Machine-learning estimates, not calculations

* diamond cubic silicon, potassium-oxygen pair (K(i)–O(i)): ML-HSE06 hybrid DFT binding energy (positive if they attract) (Fermi level at the conduction band's bottom) 0.38 eV
* 4H-silicon carbide, pair made of a platinum atom occupying a carbon lattice site and a vanadium atom occupying a silicon lattice site: ML-predicted HSE06 hybrid DFT binding energy (positive if they attract) (Fermi level at the valence band's top) 0.46 eV
* wurtzite aluminum nitride, lithium-manganese pair (Li(Al)–Mn(Al)): ML-predicted HSE06 hybrid DFT binding energy (positive if they attract) (Li_Al(-1) + Mn_Al(0) → Li_Al–Mn_Al(-1)) 0.96 eV
* zinc-blende gallium arsenide, cadmium-nitrogen pair (Cd(Ga)–N(i)): ML-HSE06 hybrid DFT binding energy (positive if they attract) (between neutral defects) 0.89 eV
* β-gallium oxide, pair made of an indium atom occupying a gallium lattice site and vanadium in an interstitial position: ML-estimated HSE06 hybrid DFT binding energy (positive if they attract) (Fermi level at mid-gap) 0 eV
* alpha-gallium nitride, scandium-copper pair (Sc(Ga)–Cu(i)): ML-predicted HSE06 hybrid DFT binding energy (positive if they attract) (Sc_Ga(0) + Cu_i(+1) → Sc_Ga–Cu_i(+1)) 0.32 eV
* alpha-quartz silica [P3_221], magnesium-nitrogen pair (Mg(Si)–N(i)): surrogate HSE06 hybrid DFT binding energy (positive if they attract) (Mg_Si(-2) + N_i(-1) → Mg_Si–N_i(-3)) -1.48 eV
* monoclinic HfO2 [P21/c], N on O's site next to interstitial Na: ML-estimated HSE06 hybrid DFT binding energy (positive if they attract) (N_O(+4) + Na_i(+1) → N_O–Na_i(+5)) -0.46 eV
* 2H-tungsten diselenide, lithium-scandium pair (Li(W)–Sc(W)): ML-predicted HSE06 hybrid DFT binding energy (positive if they attract) (Li_W(0) + Sc_W(0) → Li_W–Sc_W(0)) 1.58 eV
* diamond (carbon), gallium-carbon pair (Ga(C)–C(i)): surrogate HSE06 hybrid DFT binding energy (positive if they attract) (between neutral defects) 3.04 eV
* alpha-alumina, iron-yttrium pair (Fe(Al)–Y(Al)): surrogate HSE06 hybrid DFT binding energy (positive if they attract) (Fe_Al(+2) + Y_Al(0) → Fe_Al–Y_Al(+2)) 0.27 eV
* beta-silicon nitride [P6_3/m], pair made of a scandium atom occupying a silicon lattice site and vanadium in an interstitial position: ML-estimated HSE06 hybrid DFT binding energy (positive if they attract) (Sc_Si(-1) + vanadium_i(-1) → Sc_Si–vanadium_i(-2)) 0.13 eV
* alpha-quartz GeO2 [P3121], Zn on Ge's site next to interstitial H: ML-HSE06 hybrid DFT binding energy (positive if they attract) (between neutral defects) 4.96 eV
* c-boron nitride, tantalum-vacancy pair (Ta(B)–V(N)): ML-estimated HSE06 hybrid DFT binding energy (positive if they attract) (Ta_B(-1) + v_N(-1) → Ta_B–v_N(-2)) 5.71 eV
* rhombohedral lanthanum aluminate, vacancy-cobalt pair (V(La)–Co(i)): surrogate HSE06 hybrid DFT binding energy (positive if they attract) (Fermi level at mid-gap) 2.58 eV
* cubic scandium oxide, aluminum-tin pair (Al(Sc)–Sn(Sc)): surrogate HSE06 hybrid DFT binding energy (positive if they attract) (Al_Sc(0) + Sn_Sc(+1) → Al_Sc–Sn_Sc(+1)) 0.11 eV